Estimated by a model fitted to DFT

1. 4H-SiC, Mo_C-F_i complex: ML-predicted HSE06 (remark: shallow levels aren't counted) ε(0/-1) above the valence band maximum 2.59 eV
2. monoclinic HfO2, Nb on Hf's site next to interstitial C: estimated HSE06 (remark: shallow levels aren't counted) position of the -1/-2 level above the VBM 4.49 eV
3. α-Al2O3, Br_O-Y_Al complex: ML-HSE06 (remark: shallow levels aren't counted) (+1/-1) level measured from the valence band maximum 7.43 eV
4. HfZrO4 (space group Pc), Sr occupying one Hf site and a single W atom replacing Zr side by side, an ordered alloy: ML-estimated HSE06 (remark: shallow levels aren't counted) position of the -2/-3 level above the VBM 5.07 eV